Estimates for ideal, clean interfaces

At the estimated r2SCAN+rVV10 level, a NdPt₂(100)/La₂O₂S(011̄1) junction (remark: this method failed a lab check: work of separation) shows a work of separation of 1.35 J/m².
At the estimated r2SCAN+rVV10 level, a W₂B(211)/YSb(100) junction shows a work of separation of 2.3 J/m².
At the estimated r2SCAN+rVV10 level, an AgGaS₂(101)/Ba₂OTe(001) junction shows a work of separation of 0.62 J/m².
According to estimated r2SCAN+rVV10, R-3m Bi4Se3(0001) on P63mc CdSe(0001)B (remark: this method failed a lab check: work of separation) has a work of separation of 0.52 J/m².